Estimated by a model fitted to DFT

NiSi (001)/Ga (111) was studied in estimated r²SCAN+rVV10, where its work of separation equals 2.11 J/m².